1. melt-quenched amorphous Ge$_{25}$S$_{75}$: ML-r2SCAN+rVV10 (remark: a learned potential made the glass) Young's modulus of elasticity 11.7 GPa
2. TiC(100) contact to ML HfSe$_2$: ML-r2SCAN+rVV10 energy per unit area to separate the interface into unrelaxed slabs 0.48 J/m2
3. Mg3Zr2B7Pd2 [C2/m], (201) surface: ML-r²SCAN workfunction 4.01 eV
4. Na$_2$PO$_3$F [Pnma, #62]: ML-HSE06 electronic contribution to the dielectric constant 2.08
5. Cmcm SrSn(010) covered by Cmce Ga(001): ML-r2SCAN+rVV10 (remark: this method failed a lab check) work of separation W$_{sep}$ 1.18 J/m2
6. Pmc21 AlGaN2(010) [wurtzite (10-10)] on Pmc21 InGaN2(110) [wurtzite (10-10)]: ML-r2SCAN+rVV10 with HSE06 band edges valence band offset E$_v$(AlGaN$_2$) − E$_v$(InGaN$_2$) -0.57 eV
7. ordered Hg$_{0.2}$Cd$_{0.8}$S [I$\bar{4}$, #82], (100) surface plane, from the bulk band edges: ML-r2SCAN+rVV10 valence band maximum below the vacuum level 6.18 eV
8. B$_2$O$_3$ [P1, #1], boron self-interstitial: ML-r2SCAN with HSE06 band edges (remark: further charges may be stable) (0/1-) level relative to the valence band maximum 5.41 eV
9. VOF [F222, #22]: ML-r2SCAN+U electron effective mass 5.6 m_0
10. Ta3RhAl5 [P-62m]: ML-r²SCAN bulk modulus 176 GPa
11. PbTiO$_3$/BiYO$_3$ heterojunction, coherently strained to (001)-oriented BiIn$_{0.75}$Lu$_{0.25}$O$_3$: an ML model of a dielectric-dependent hybrid with spin–orbit coupling (remark: this method failed a lab check) valence band offset E$_v$(PbTiO$_3$) − E$_v$(BiYO$_3$) 0.06 eV
12. Sn(100) in contact with Zr-terminated orthorhombic perovskite-structured SrZrO$_3$(101): ML-r2SCAN+rVV10 with HSE06 band edges Schottky barrier height for electrons 1.78 eV
13. SrAl$_2$O$_4$ [P2$_1$/c, #14], antimony on the aluminum site: ML-HSE06 (remark: further charges may be stable) (1+/0) level relative to the valence band maximum 3.16 eV
14. RbNa$_2$BN$_2$ [I4/mmm, #139]: ML-HSE06 predicted energy gap 3.22 eV
15. melt-quenched amorphous 93ZnO–5.3Ga$_2$O$_3$–1.6In$_2$O$_3$ (mol%): ML-r2SCAN+rVV10 (remark: a learned potential made the glass) Young's modulus of elasticity 90 GPa
16. GaAsSb (Sb content 37.5%)/InAlAs (In content 37.5%) heterojunction, coherently strained to (001)-oriented In$_{0.375}$Al$_{0.625}$As: ML-HSE06 with spin–orbit coupling (remark: this method failed a lab check) valence band offset E$_v$(GaAs$_{0.625}$Sb$_{0.375}$) − E$_v$(In$_{0.375}$Al$_{0.625}$As) 0.69 eV